Estimates for ideal, clean interfaces

crystal & theory & remark & ideal work of separation (W$_{sep}$) [J m-2] \\
\hline
Zr$_{3}$O(0001) (R$\bar{3}$c) deposited on LiO(0001) (P6$_{3}$/mmc) & ML-estimated r2SCAN+rVV10 & this method failed a lab check: work of separation & 11.33 \\
ScAlN$_{2}$(010) (Pmc2$_{1}$) [wurtzite (10-10)] deposited on SrHfO$_{3}$(001) (Pnma) & ML-estimated r2SCAN+rVV10 & - & 2.15 \\
Nb$_{4}$AlC$_{3}$(0001) (P6$_{3}$/mmc) deposited on ZnGa$_{2}$Se$_{4}$(001) (I$\bar{4}$) & ML-estimated r2SCAN+rVV10 & this method failed a lab check: work of separation & 3.23 \\
Rh(110) (Fm$\bar{3}$m) deposited on Rb$_{2}$Se$_{3}$(110) (Cmc2$_{1}$) & ML-estimated r2SCAN+rVV10 & this method failed a lab check: work of separation & 2.14 \\
Ni(100) (Fm$\bar{3}$m) deposited on Ba$_{2}$ZnSb$_{2}$(010) (Ibam) & ML-estimated r2SCAN+rVV10 & this method failed a lab check: work of separation & 1.79 \\
HfSiO$_{4}$(100) (I4$_{1}$/amd) deposited on ScAl$_{3}$C$_{3}$(0001) (P6$_{3}$/mmc) & ML-estimated r2SCAN+rVV10 & - & 1.79 \\
V$_{2}$AlC(10$\bar{1}$0) (P6$_{3}$/mmc) deposited on Sn(101) (I4$_{1}$/amd) & ML-estimated r2SCAN+rVV10 & - & 1.76 \\
NdSe(100) (Fm$\bar{3}$m) deposited on BaO(100) (Fm$\bar{3}$m) & ML-estimated r2SCAN+rVV10 & this method failed a lab check: work of separation & 0.79 \\
Cmcm BaPd(010) on P4/mmm PdHg(110) & ML-estimated r2SCAN+rVV10 & - & 1.39 \\
Nd(0001) (P6$_{3}$/mmc) deposited on AlN(11$\bar{2}$0) (P6$_{3}$mc) & ML-estimated r2SCAN+rVV10 & this method failed a lab check: work of separation & 1.92 \\
MoSe$_{2}$(0001) (P6$_{3}$/mmc) deposited on RbLuS$_{2}$(0001) (R$\bar{3}$m) & ML-estimated r2SCAN+rVV10 & - & 0.26 \\
Co$_{2}$MnSi(111) (Fm$\bar{3}$m) deposited on TlInSe$_{2}$(211) (I4/mcm) & ML-estimated r2SCAN+rVV10 & this method failed a lab check: work of separation & 1.87 \\